ML-r2SCAN with HSE06 band edges gives NbPt2 on top of CdSe(0001) (remark: this method failed a lab check) an electron Schottky barrier of -0.26 eV. ML-r2SCAN with HSE06 band edges predicts that WC on top of Si(001), with Se segregation (remark: this method failed a lab check) has an electron Schottky barrier of 0.34 eV. ML-r2SCAN with HSE06 band edges gives Ti3AlC2 on top of AlGaN2(10-10) (remark: this method failed a lab check) an electron Schottky barrier of 1.68 eV. ML-r2SCAN with HSE06 band edges predicts that YZn3 on Ga2AsSb(001) (remark: this method failed a lab check) has an electron Schottky barrier of -0.12 eV. ML-r2SCAN with HSE06 band edges gives ScAl3 on SiGe(110) (remark: this method failed a lab check) an electron Schottky barrier of 0.56 eV. ML-r2SCAN with HSE06 band edges gives Ti3Ga on top of Ge(110) (remark: this method failed a lab check) an electron Schottky barrier of 0.48 eV. ML-r2SCAN with HSE06 band edges predicts that HfSn on top of BP(001) (remark: this method failed a lab check) has an electron Schottky barrier of 0.89 eV. ML-r2SCAN with HSE06 band edges gives NbCo2 on top of Ge(001) (remark: this method failed a lab check) an electron Schottky barrier of 0.51 eV. ML-r2SCAN with HSE06 band edges gives VNi2 on top of InGaP2(001) (remark: this method failed a lab check) an electron Schottky barrier of 0.82 eV. ML-r2SCAN with HSE06 band edges gives Ni3Ge on AlGaSb2(001) (remark: this method failed a lab check) an electron Schottky barrier of 0.49 eV. ML-r2SCAN with HSE06 band edges predicts that CoIn3 on CdTe(110) (remark: this method failed a lab check) has an electron Schottky barrier of 0.27 eV. ML-r2SCAN with HSE06 band edges predicts that Li on top of β-Ga2O3(001) (remark: this method failed a lab check) has an electron Schottky barrier of -0.26 eV. ML-r2SCAN with HSE06 band edges predicts that TaMoN on top of Si(111) (remark: this method failed a lab check) has an electron Schottky barrier of 0.51 eV. ML-r2SCAN with HSE06 band edges predicts that TiPt8 on top of InAlP2(110) (remark: this method failed a lab check) has an electron Schottky barrier of 1.12 eV. ML-r2SCAN with HSE06 band edges gives V3Pt on top of β-Ga2O3(100) (remark: this method failed a lab check) an electron Schottky barrier of 0.29 eV. ML-r2SCAN with HSE06 band edges gives YRh on top of ZnO(0001) (remark: this method failed a lab check) an electron Schottky barrier of -0.59 eV. ML-r2SCAN with HSE06 band edges gives Er5Si3 on Si(001), with segregated Ir (remark: this method failed a lab check; 4f levels left out) an electron Schottky barrier of 0.26 eV. ML-r2SCAN with HSE06 band edges gives ZrNi2Si2 on top of AlN(000-1) (remark: this method failed a lab check) an electron Schottky barrier of 2.16 eV. ML-r2SCAN with HSE06 band edges gives ScGe on AlGaAs2(001) (remark: this method failed a lab check) an electron Schottky barrier of 0.65 eV. ML-r2SCAN with HSE06 band edges gives PtIn2 on top of Si(111), with Li segregation (remark: this method failed a lab check) an electron Schottky barrier of 0.68 eV. ML-r2SCAN with HSE06 band edges predicts that ErAu on top of Ge(001) (remark: this method failed a lab check; 4f levels left out) has an electron Schottky barrier of 0.24 eV. ML-r2SCAN with HSE06 band edges predicts that La on top of In2AsP(001) (remark: this method failed a lab check) has an electron Schottky barrier of -0.41 eV. ML-r2SCAN with HSE06 band edges gives LaPd3 on top of ZnO(000-1) (remark: this method failed a lab check) an electron Schottky barrier of -0.02 eV. ML-r2SCAN with HSE06 band edges gives HfNi2Ga on top of GaAs(001) (remark: this method failed a lab check) an electron Schottky barrier of 0.52 eV. ML-r2SCAN with HSE06 band edges gives TiFe on top of GaAs(001) (remark: this method failed a lab check) an electron Schottky barrier of 0.51 eV. ML-r2SCAN with HSE06 band edges gives NiGe on top of H-terminated diamond(110) (remark: this method failed a lab check) an electron Schottky barrier of 4.91 eV. ML-r2SCAN with HSE06 band edges predicts that Al on H-terminated diamond(111) (remark: this method failed a lab check) has an electron Schottky barrier of 4.86 eV. ML-r2SCAN with HSE06 band edges gives Sc5Si3 on top of α-Ga2O3(0001) (remark: this method failed a lab check) an electron Schottky barrier of -0.08 eV. ML-r2SCAN with HSE06 band edges gives Nb3Ga on GaN(10-10) (remark: this method failed a lab check) an electron Schottky barrier of 0.88 eV. ML-r2SCAN with HSE06 band edges predicts that NbNi3 on top of ZnS(001) (remark: this method failed a lab check) has an electron Schottky barrier of 1.20 eV. ML-r2SCAN with HSE06 band edges gives Ag3Sb on top of CdS(10-10) (remark: this method failed a lab check) an electron Schottky barrier of 0.42 eV. ML-r2SCAN with HSE06 band edges predicts that Be5Au on top of β-Ga2O3(100) (remark: this method failed a lab check) has an electron Schottky barrier of -0.13 eV.